non-crystalline Si0.86La0.14OxNy (N/(N+O) = 0.46) by ML-r2SCAN+rVV10 (remark: a learned potential made the glass) -> volumetric mass density 3.39 g/cm^3
Sr18PtGa11Al6 in P-62m, (10-11) surface by ML-RPBE -> E_ads(H) from RPBE -0.56 eV